1. CuZn(110) contact to 1L SnSe2: ML-r²SCAN+rVV10 unrelaxed work of separation 3.77 J/m²
2. Mg2TaPRh3W3 (P4/nmm): ML-r2SCAN shear modulus 99 GPa
3. La3Ti on amorphous HfSiO4: ML-r2SCAN (remark: a learned potential made the glass; this method failed a lab check) effective work function 3.68 eV
4. 35.8Nb2O5–50.7TiO2–13.4Bi2O3 glass (mol%): ML-r²SCAN+rVV10 (remark: a learned potential made the glass) formation energy -2.80 eV/atom
5. ZnTe/In0.9375Ga0.0625P heterojunction on InP(001): ML-HSE06 + spin-orbit coupling (remark: this method failed a lab check) hole barrier from the first layer into the second 0.54 eV
6. 71SiO2–23.2Al2O3–5.8La2O3 glass (mol%): ML-r2SCAN (remark: a learned potential made the glass) formation energy -3.06 eV/atom
7. Ra3SiO5 (I4/mcm), (001) facet: ML-r2SCAN ionization potential 2.58 eV
8. ScAgS2 (I-42d), temperature: 300: ML-r2SCAN mean lattice thermal conductivity with one isotope of each element at 300 K by the Boltzmann equation in r2SCAN 0.84 W/(m K)
9. NbCr2–AlN(000-1) interface: ML-r²SCAN with HSE06 band edges (remark: this method failed a lab check) electron barrier 1.94 eV
10. Ir2Al3Si (Fd-3m), Al and Si on each other's sites, charge: 0: ML-r2SCAN energy to exchange two nearby atoms 0.50 eV
11. Cd3Pd2 (Immm), (015) facet: ML-PBEsol work function 4.34 eV
12. Ga2CuPS2 (I-4m2): ML-r²SCAN+rVV10 shear modulus 43.3 GPa
13. GaScSO6 (P42nm): an ML model of an optimally tuned hybrid with spin-orbit coupling estimated band gap 5.67 eV
14. Pt3DySi2 (C2/m): ML-r2SCAN resistivity at 300 K 64 μΩ cm
15. In0.3125Al0.625Ga0.0625As/In0.4375Al0.5625As on In0.9375Ga0.0625P(001): ML-HSE06 + spin-orbit coupling (remark: this method failed a lab check) hole barrier from the first layer into the second 0.01 eV
16. 83.7SiO2–12.2Sc2O3–4.1La2O3 glass (mol%): ML-r2SCAN (remark: a learned potential made the glass) formation energy -3.11 eV/atom
17. Ru6Zn9La19 (R32): ML-r2SCAN formation energy -0.28 eV per atom
18. Cr(110) on CoSi(110) (FeSi structure): ML-r²SCAN+rVV10 (remark: this method failed a lab check) work of separation 3.96 J/m²
19. NiCdO2 (P4/mmm), V_Cd migration, ion charge: 2, path: the easiest: ML-r²SCAN on a learned potential's paths migration barrier 1.12 eV
20. β-Al1.25In0.25Ga0.5O3/β-In0.25Ga1.75O3 heterojunction on β-Al0.75Ga1.25O3(001): an ML model of a dielectric-dependent hybrid + spin-orbit coupling (remark: this method failed a lab check) hole barrier from the first layer into the second -0.24 eV
21. caesium magnesium fluoride (P63/mmc), F_i: ML-r²SCAN with HSE06 band edges (remark: further charges may be stable) transition level above valence band (0/-1) 3.46 eV
22. C4H4Cl6Rb2N2 (P21/c): ML-r²SCAN+rVV10 mean electron effective mass 7.0 electron masses
23. P-3m1 La2O3(0001)/P2/c ZnWO4(110) stack: ML-r²SCAN+rVV10 with HSE06 band edges valence offset (film less substrate) 1.05 eV
24. Al2Cs3Sb3 (P21/m), Mg_Al: ML-DD-RSH-CAM (remark: further charges may be stable) transition level above valence band (0/-1) 0.27 eV